Within ML-r2SCAN, Zr2Nb6Al2Pd9Ru2 (P-3m1) is found to have a ρλ along the most favorable axis of 13.9 ×10⁻¹⁶ Ω m².
Ti3Bi2Sb (Cmcm) was studied in ML-r2SCAN+rVV10, where its ρλ along the most favorable axis equals 26.7 ×10⁻¹⁶ Ω m².
Within ML-r2SCAN, CaYbC2Br (Amm2) is found to have a ρλ along the most favorable axis of 22.6 ×10⁻¹⁶ Ω m².
Within ML-r2SCAN, Ti2Pt9Cu (P4/mmm) is found to have a ρλ along the most favorable axis of 10.0 ×10⁻¹⁶ Ω m².
Within ML-r2SCAN, Ga3Pd4Ag (Pmmm) is found to have a ρλ along the most favorable axis of 9.3 ×10⁻¹⁶ Ω m².
Within ML-r2SCAN, InGa2SiS6 (C2/c) is found to have a ρλ along the most favorable axis of 38.9 ×10⁻¹⁶ Ω m².
Within ML-r2SCAN, Cu2GaAl8 (C2/m) is found to have a ρλ along the most favorable axis of 8.6 ×10⁻¹⁶ Ω m².
Within ML-r2SCAN, YRu2B2 (Fddd) is found to have a ρλ along the most favorable axis of 19.8 ×10⁻¹⁶ Ω m².
ZrZnGaCo2Ni3 (C2/m) was studied in ML-r2SCAN, where its ρλ along the most favorable axis equals 14.6 ×10⁻¹⁶ Ω m².
Sr2ScPt2 (C2/c) was studied in ML-r2SCAN, where its ρλ along the most favorable axis equals 22.2 ×10⁻¹⁶ Ω m².
Within ML-r2SCAN, Sc4PdSnN (Cmcm) is found to have a ρλ along the most favorable axis of 23.6 ×10⁻¹⁶ Ω m².
Within ML-r2SCAN, LaYGaAl (P4mm) is found to have a ρλ along the most favorable axis of 21.0 ×10⁻¹⁶ Ω m².
Within ML-r2SCAN, Sc4SnSb (C2/c) is found to have a ρλ along the most favorable axis of 23.0 ×10⁻¹⁶ Ω m².
Within ML-r2SCAN, HfZr2B3 (Immm) is found to have a ρλ along the most favorable axis of 8.8 ×10⁻¹⁶ Ω m².
Within ML-r2SCAN, MgScB4 (P6/mmm) is found to have a ρλ along the most favorable axis of 13.1 ×10⁻¹⁶ Ω m².
YPd2Si (Pnma) was studied in ML-r2SCAN, where its ρλ along the most favorable axis equals 21.5 ×10⁻¹⁶ Ω m².
Within ML-r2SCAN, BaAuSnSc2 (I4mm) is found to have a ρλ along the most favorable axis of 26.6 ×10⁻¹⁶ Ω m².
Within ML-r2SCAN, Pd2AuAl3 (Fmmm) is found to have a ρλ along the most favorable axis of 10.8 ×10⁻¹⁶ Ω m².
YPt2GeGa2 (P-3m1) was studied in ML-r2SCAN, where its ρλ along the most favorable axis equals 10.4 ×10⁻¹⁶ Ω m².
Mg2AgFeGe2 (Ibam) was studied in ML-r2SCAN, where its ρλ along the most favorable axis equals 25.6 ×10⁻¹⁶ Ω m².
Within ML-r2SCAN, Y6MgSe3S2 (C2/m) is found to have a ρλ along the most favorable axis of 22.5 ×10⁻¹⁶ Ω m².
Within ML-r2SCAN, Mn2FeSi (Pmmm) is found to have a ρλ along the most favorable axis of 15.7 ×10⁻¹⁶ Ω m².
Within ML-r2SCAN+rVV10, Ba2Ga3Bi4 (Cmce) is found to have a ρλ along the most favorable axis of 21.9 ×10⁻¹⁶ Ω m².
Within ML-r2SCAN, Sr5Al4 (P21/c) is found to have a ρλ along the most favorable axis of 36.9 ×10⁻¹⁶ Ω m².
Ti3NiIr2InY2 (Amm2) was studied in ML-r2SCAN, where its ρλ along the most favorable axis equals 16.5 ×10⁻¹⁶ Ω m².
La3Ti2BeCo2Pt5 (I-4m2) was studied in ML-r2SCAN, where its ρλ along the most favorable axis equals 21.3 ×10⁻¹⁶ Ω m².
LaNiAs2 (Cc) was studied in ML-r2SCAN, where its ρλ along the most favorable axis equals 17.2 ×10⁻¹⁶ Ω m².
Sr3Dy6Al3Zn3Rh2 (P2/m) was studied in ML-r2SCAN, where its ρλ along the most favorable axis equals 24.0 ×10⁻¹⁶ Ω m².
SrCaMg2Ni (P4/mmm) was studied in ML-r2SCAN, where its ρλ along the most favorable axis equals 16.7 ×10⁻¹⁶ Ω m².
Ba2Ag2SbTe3S3 (Fmmm) was studied in ML-r2SCAN+rVV10, where its ρλ along the most favorable axis equals 31.2 ×10⁻¹⁶ Ω m².
CeCoB4 (Cm) was studied in ML-r2SCAN, where its ρλ along the most favorable axis equals 24.8 ×10⁻¹⁶ Ω m².
Within ML-r2SCAN, TmPd2Si (Pnma) is found to have a ρλ along the most favorable axis of 20.9 ×10⁻¹⁶ Ω m².